Predictions of a model fitted to DFT for materials that may not exist (not first-principles results):

crystal & space group & system & functional & remark & result \\
\hline
tetragonal SrGeN$_{2}$ & I$\bar{4}$2d, #122 & - & ML-r2SCAN+rVV10 & - & formation energy -0.77 eV per atom \\
monoclinic Ca$_{4}$Al$_{2}$Si$_{2}$O$_{11}$ & C2, #5 & magnesium at the aluminum position (Mg$_\text{Al}$) & ML-HSE06 & further charges may be stable & transition level above valence band (0/-1) 0.74 eV \\